ML-r²SCAN predicts that lithium orthotantalate (Li3TaO4) [Pmn2_1, No. 31] has an estimated hydrostatic deformation potential of the lowest direct gap (dE/d ln V) of -2.9 eV.